# Predictions of a model fitted to DFT for real and hypothetical materials (not calculations)

When Nb14S5 (Pnma, no. 62) is calculated with ML-r2SCAN meta-GGA, the modulus of rigidity (G) is 84 GPa.